ML-r²SCAN+rVV10 gives Cd3 Cs2 P4 Si1 [#21] (temperature: 300) a mean κ_lat at 300 K with no phonon–isotope scattering (r2SCAN phonon BTE) of 1.27 W/(m·K).